Surrogate-model predictions

hexagonal Be(10-11) grown on monoclinic Pt5Se4(001)
functional: ML-estimated r2SCAN+rVV10
ideal work of separation (W_sep): 1.83 J m⁻²

hexagonal WC(11-20) grown on tetragonal Mo5Si3(101)
functional: ML-estimated r2SCAN+rVV10
ideal work of separation (W_sep): 5.48 J m⁻²

hexagonal MoN(10-10) grown on body-centered cubic Na(100)
functional: ML-estimated r2SCAN+rVV10
ideal work of separation (W_sep): 1.1 J m⁻²

Im-3m Cr(111) on Cmcm ZrSi(001)
functional: ML-estimated r2SCAN+rVV10
ideal work of separation (W_sep): 3.5 J m⁻²